Estimated by a model fitted to DFT

Crystal & Method & Remark & Result \\
\hline
cubic gallium antimonide (100) covered by CrB-type nickel monoboride (010) & ML-r2SCAN+rVV10 & this method failed a lab check: work of separation & work of separation per unit area 1.38 J/m^2 \\
orthorhombic zinc germanium nitride (010) covered by hexagonal hafnium diboride (0001) & ML-r2SCAN+rVV10 & this method failed a lab check: work of separation & work of separation per unit area 3.9 J/m^2 \\
Cmcm CrB(111) on P-3m1 Pr2O3(0001) & ML-r2SCAN+rVV10 & this method failed a lab check: work of separation & work of separation per unit area 1.65 J/m^2 \\
cubic LaPb3(111) covered by face-centered cubic platinum(111) & ML-r2SCAN+rVV10 & - & work of separation per unit area 2.99 J/m^2 \\
trigonal Co2AlSi2(0001) covered by 3C-Ag(111) & ML-r2SCAN+rVV10 & - & work of separation per unit area 2.11 J/m^2 \\
silica(001) [P41212] covered by β-Li3Sb(110) & ML-r2SCAN+rVV10 & - & work of separation per unit area 2.1 J/m^2 \\
cubic magnesium aluminate (110) covered by hexagonal molybdenum monocarbide (10-10) & ML-r2SCAN+rVV10 & this method failed a lab check: work of separation & work of separation per unit area 1.46 J/m^2 \\
thallium(0001) on top of dinickel boride (101) & ML-r2SCAN+rVV10 & this method has passed no lab check, and failed one on pairs that react & interface separation energy 2.11 J/m^2 \\
cubic hafnium nitride (100) covered by C11b TaNi2(110) & ML-r2SCAN+rVV10 & - & work of separation per unit area 3.23 J/m^2 \\
NaCl-type indium monotelluride (111) covered by tetragonal molybdenum disilicide (101) & ML-r2SCAN+rVV10 & - & work of separation per unit area 1.37 J/m^2 \\
P-6m2 NbN(10-10) on Ia-3 Ho2O3(110) & ML-r2SCAN+rVV10 & this method failed a lab check: work of separation & work of separation per unit area 1.41 J/m^2 \\
tetragonal NaMgAs(101) covered by CsCl-type HoRh(110) & ML-r2SCAN+rVV10 & this method failed a lab check: work of separation & work of separation per unit area 1.08 J/m^2 \\
I4/mmm WSi2(001) on C2/m Nb6C5(110) & ML-r2SCAN+rVV10 & - & work of separation per unit area 3.39 J/m^2 \\
post-perovskite CaPtO3(110) covered by cubic scandium dodecaboride (110) & ML-r2SCAN+rVV10 & this method failed a lab check: work of separation & work of separation per unit area 4.79 J/m^2 \\
F-43m SiC(110) on Pnnm CaBr2(110) & ML-r2SCAN+rVV10 & - & work of separation per unit area 0.49 J/m^2 \\
tetragonal silver gallium selenide (101) covered by tetragonal barium orthoplumbate (001) & ML-r2SCAN+rVV10 & - & work of separation per unit area 0.52 J/m^2 \\
anti-Ruddlesden-Popper Na4OI2(001) covered by orthorhombic Pd3B(001) & ML-r2SCAN+rVV10 & this method failed a lab check: work of separation & work of separation per unit area 0.61 J/m^2 \\
orthorhombic molybdenum trioxide (100) covered by orthorhombic dimolybdenum carbide (101) & ML-r2SCAN+rVV10 & this method failed a lab check: work of separation & work of separation per unit area 2.51 J/m^2 \\
orthorhombic red lead (110) covered by cubic titanium nickel tin (110) & ML-r2SCAN+rVV10 & - & work of separation per unit area 1.95 J/m^2 \\
P-6m2 MoP(10-11) on Pnma Nb2C(201) & ML-r2SCAN+rVV10 & - & work of separation per unit area 3.89 J/m^2 \\
osmium(0001) on top of calcium titanate (100) & ML-r2SCAN+rVV10 & this method failed a lab check: a work of adhesion's change between two substrates & interface separation energy 1.34 J/m^2 \\
P63/mmc Ru(10-11) on C2/c Nb2O5(100) & ML-r2SCAN+rVV10 & this method failed a lab check: work of separation & work of separation per unit area 1.81 J/m^2 \\
face-centered cubic rhodium(111) covered by orthorhombic hafnium pentatelluride (010) & ML-r2SCAN+rVV10 & - & work of separation per unit area 1.33 J/m^2 \\
P-62m Pd2Ge(10-10) on P4/nbm BaAl2Te4(100) & ML-r2SCAN+rVV10 & this method failed a lab check: work of separation & work of separation per unit area 0.78 J/m^2 \\
tetragonal Bi2OS2(001) covered by monoclinic protactinium oxytribromide (10-1) & ML-r2SCAN+rVV10 & - & work of separation per unit area 0.25 J/m^2 \\
body-centered cubic tungsten(100) covered by tetragonal ditungsten boride (211) & ML-r2SCAN+rVV10 & - & work of separation per unit area 5.96 J/m^2 \\
cubic YPt3(100) covered by body-centered cubic tantalum(110) & ML-r2SCAN+rVV10 & - & work of separation per unit area 5.51 J/m^2 \\
I4/mmm In(101) on Im-3m Fe(110) & ML-r2SCAN+rVV10 & - & work of separation per unit area 2.46 J/m^2 \\
orthorhombic thorium diselenide (101) covered by bct indium(101) & ML-r2SCAN+rVV10 & this method failed a lab check: work of separation & work of separation per unit area 0.51 J/m^2 \\
cubic yttrium monoselenide (100) covered by cubic lanthanum monoselenide (100) & ML-r2SCAN+rVV10 & - & work of separation per unit area 0.6 J/m^2 \\
P4/nmm CuMnAs(100) on Fm-3m TiN(100) & ML-r2SCAN+rVV10 & - & work of separation per unit area 1.66 J/m^2 \\
Pnma CaSnO3(100) on F-43m GaN(110) & ML-r2SCAN+rVV10 & - & work of separation per unit area 1.96 J/m^2 \\